Machine-learning estimates, not calculations

| compound | symmetry | case | method | result |
|---|---|---|---|---|
| monoclinic hafnium oxide | - | Hf-site Mn paired with interstitial Ni (Mn_{Hf}–Ni_{i}) | ML-HSE06 | pairing energy (energy released on pairing) for neutral pair from neutral constituents 2.8 eV |
| gallium nitride | - | interstitial H paired with interstitial Mn (H_{i}–Mn_{i}) | estimated HSE06 | pairing energy (energy released on pairing) for Fermi level at the conduction band minimum 0.71 eV |
| bixbyite indium oxide | Ia-3 | In-site La paired with a missing In atom (La_{In}–V_{In}) | ML-estimated HSE06 | pairing energy (energy released on pairing) for La_{In}^{0} + V_{In}^{+} → (La_{In}–V_{In})^{+} 1 eV |
| α-alumina | - | Al-site Hf paired with Al-site Ta (Hf_{Al}–Ta_{Al}) | ML-estimated HSE06 | pairing energy (energy released on pairing) for Hf_{Al}^{-} + Ta_{Al}^{2-} → (Hf_{Al}–Ta_{Al})^{3-} 1.92 eV |